Rough figures, taken from calculations and perturbed at random

approximate HSE06 gives a nearest-neighbor pair of a vacant In site and N replacing a P atom in zinc-blende InP (remark: N_P–v_In(+1) can rearrange into a lower defect; the host may rearrange around N_P–v_In(+1); N_P–v_In can rearrange into a lower defect) a thermodynamic charge transition level (+1/-2) from the valence band of 1.01 eV.
approximate HSE06 predicts that Mg substituting for Zr paired with a Ta_Zr substitution in monoclinic ZrO2 (space group P21/c) has a binding energy associated with Mg_Zr(-2) + Ta_Zr(0) → Mg_Zr–Ta_Zr(-2) of -0.19 eV.
approximate HSE06 gives a complex of Se replacing a Si atom and a Cl_i interstitial in c-Si a binding energy with the Fermi level at the valence band's top of 0.1 eV.
approximate HSE06 predicts that Te on the Si site paired with a Si vacancy [+1] in 4H-SiC (unpaired electrons: 1) has a rate-limiting migration barrier (within the (0 0 1) plane) of 5.72 eV.
approximate HSE06 predicts that an extra H atom between lattice sites next to one F atom in place of a host O atom in sinoite (Si2N2O) (remark: the host may rearrange around F_O–H_i(0); the host may rearrange around F_O(0)) has a binding energy, neutral complex from neutral partners of 4.43 eV.
approximate HSE06 predicts that substitutional Li on the Ga site and Be occupying one Ga site on neighbouring sites in beta-Ga2O3 (space group C2/m) (remark: the host may rearrange around Be_Ga–Li_Ga(+2)) has a complex binding energy for total charge +2 of 0.46 eV.
approximate HSE06 predicts that O on N's site next to O on N's site in wurtzite AlN (space group P63mc) has a ε(0/-2) above the valence band maximum of 5.61 eV.
approximate HSE06 gives In at a Cd site beside substitutional Cl on the Te sublattice in zinc-blende CdTe (space group F-43m) a binding energy of the pair in charge state 0 of 0.55 eV.